Sn3O5 in C2/c, (10-1) surface by ML-r2SCAN+rVV10 -> surface energy 0.76 J/m²
Au2 Hg2 Sb1 Zr15 in R-3c, #167, neutral Hg-site vacancy, Hg-rich by ML-r2SCAN+rVV10 -> formation energy 3.62 eV
Be2 F8 Na2 Sr1 in R-3m, #166, N dopant on a Be site by ML-DD-RSH-CAM (remark: further charges may be stable) -> transition level above valence band (0/-1) 8.33 eV
Al7 Fe17 Hf6 in Fm-3m, #225 by ML-r2SCAN -> shear modulus 73 GPa
interface between a-Y0.6Ga0.4O1.5 and single-layer WSe2 by ML-r2SCAN with hybrid band edges (remark: a learned potential made the glass; this method failed a lab check) -> electron barrier 1.68 eV
Lu4 Mg1 O19 Sr6 Y2 Zn3 in Pm, #6 by ML-HSE06 -> predicted band gap 4.34 eV
amorphous tantalum yttrium hafnium oxide (Ta0.58Y0.39Hf0.03O2.095) by ML-r2SCAN+rVV10 (remark: a learned potential made the glass) -> Young's modulus 104 GPa
Ni1 Pt3 in Pm-3m, #221 by ML-r2SCAN -> mean linear thermal expansion at 300 K 10.6 ppm/K